Estimates for ideal, clean interfaces

α-CaF2(110) on top of tetragonal HgCdTe2(100) [zincblende (110)] by ML-r2SCAN+rVV10 => work of separation 0.29 J/m²
cubic ZrN(100) on top of fcc Cu(111) by ML-r2SCAN+rVV10 => work of separation 2.39 J/m²
hexagonal Ti(10-10) on top of monoclinic Ba2TiO4(001) by ML-r2SCAN+rVV10 (remark: this method failed a lab check: work of separation) => work of separation 1.53 J/m²
cubic HfN(100) on top of orthorhombic SrSn(001) by ML-r2SCAN+rVV10 => work of separation 1.11 J/m²
Pnma PtSi(011) on R-3m Pt2Te3(0001) by ML-r2SCAN+rVV10 => work of separation 0.95 J/m²
cubic HfB12(110) on top of cubic YbHg(100) by ML-r2SCAN+rVV10 => work of separation 3.32 J/m²
cubic CsF(110) on top of monoclinic BaBiO3(111) by ML-r2SCAN+rVV10 => work of separation 0.89 J/m²
hexagonal Nb2AlC(0001) on top of rhombohedral CrCl3(0001) by ML-r2SCAN+rVV10 (remark: this method failed a lab check: work of separation) => work of separation 0.97 J/m²
tetragonal Pt3Ge(211) on top of cubic Fe4N(111) by ML-r2SCAN+rVV10 => work of separation 4.28 J/m²
monoclinic LaNbO4(22-1) on top of cubic K2O(111) by ML-r2SCAN+rVV10 => work of separation 0.31 J/m²
L12 NbRh3(111) on top of body-centered tetragonal Pa(110) by ML-r2SCAN+rVV10 => work of separation 4.96 J/m²
Ru(0001) on top of Nb2C(01−12) (anti-CdI2 structure) by ML-r2SCAN+rVV10 (remark: this method has passed no lab check, and failed one on pairs that react) => work of separation 4.32 J/m²
Ti(0001) on top of PdCoO2(01−12) (delafossite structure) by ML-r2SCAN+rVV10 (remark: this method has passed no lab check, and failed one on pairs that react) => work of separation 4.93 J/m²
NaCl-type ThP(100) on top of tetragonal Fe2B(101) by ML-r2SCAN+rVV10 => work of separation 2.69 J/m²
rhombohedral MnTiO3(0001) on top of rhombohedral CaCO3(0001) by ML-r2SCAN+rVV10 => work of separation 1.22 J/m²
hexagonal Ru(0001) on top of cubic Ni3Ge(111) by ML-r2SCAN+rVV10 => work of separation 4.51 J/m²
orthorhombic ZrGe2(021) on top of tetragonal TiAl(101) by ML-r2SCAN+rVV10 => work of separation 2.81 J/m²
rhombohedral KHoS2(0001) on top of cubic Mg2Si(111) by ML-r2SCAN+rVV10 => work of separation 0.31 J/m²
Sb(0001) on top of ZrSi(210) (FeB structure) by ML-r2SCAN+rVV10 (remark: this method has passed no lab check, and failed one on pairs that react) => work of separation 1.09 J/m²
P63/mmc Hf(10-11) on Pm-3m MgAu(110) by ML-r2SCAN+rVV10 => work of separation 2.82 J/m²
F-43m AlSb(110) on Pnma GdAlO3(001) by ML-r2SCAN+rVV10 => work of separation 1.13 J/m²
cubic CeO2(111) on top of wurtz-stannite Cu2MgSiSe4(010) by ML-r2SCAN+rVV10 => work of separation 0.7 J/m²
cubic PtAl(111) on top of CsCl-type TiTc(111) by ML-r2SCAN+rVV10 => work of separation 4.77 J/m²
tetragonal MoSi2(101) on top of trigonal Sb2Te(0001) by ML-r2SCAN+rVV10 => work of separation 1.2 J/m²
face-centered cubic Th(110) on top of orthorhombic Fe3Al2Si4(010) by ML-r2SCAN+rVV10 => work of separation 3.38 J/m²
I41/amd Sn(100) on P-3m1 SnSe2(0001) by ML-r2SCAN+rVV10 (remark: this method failed a lab check: work of separation) => work of separation 0.43 J/m²
hexagonal NiSb(0001) on top of body-centered cubic Nb(111) by ML-r2SCAN+rVV10 => work of separation 3.7 J/m²
Fd-3m Ge(111) on P-421m BaS3(100) by ML-r2SCAN+rVV10 => work of separation 1.2 J/m²
cubic SrO(100) on top of cubic ZrO2(110) by ML-r2SCAN+rVV10 => work of separation 0.97 J/m²
cubic K2Se(111) on top of TiO2(101) (P4_2/mnm) by ML-r2SCAN+rVV10 => work of separation 0.35 J/m²
Cu3Au(111) on top of Ca-terminated CaTiO3(010) (orthorhombic perovskite structure) by ML-r2SCAN+rVV10 (remark: this method failed a lab check: a work of adhesion's change between two substrates) => work of separation 0.97 J/m²
Pt(001) on top of MgCO3(10−14) (calcite structure) by ML-r2SCAN+rVV10 (remark: this method failed a lab check: a work of adhesion's change between two substrates) => work of separation 0.61 J/m²